Approximate values from a learned model (not simulated directly):

We ran ML-r²SCAN on C10H6N8 [P2_1/c, No. 14] and found that its r2SCAN gap without the coupling is 2.26 eV.